Estimates, from a fitted model

For each compound: ML-estimated energy gap [eV]; ML-estimated characteristic Debye temperature [K]; ML-estimated Young's modulus E [GPa]; ML-estimated enthalpy of formation from the elements [eV atom⁻¹]
O1 Se1 Zn2 = 2.34 320 90 -1.27
Sr2.71La0.29Sn1.2Bi1.8Se8 = 0.93 200 52 -1.16
Ba8Al10Lu12O41 = 5.54 430 195 -3.60
CsSm0.2Eu0.8GeSe4 = 1.44 150 27.7 -1.27
RbTi0.06Mn0.94Sb = 0.77 180 33.8 -0.43
Bi2 S1 Se2 = 0.40 190 53 -0.32
Mn0.92Co0.08Sb2S4 = 1.17 200 30.4 -0.49
Ag1 Ga1 Se8 Sn3 = 1.42 180 41.1 -0.46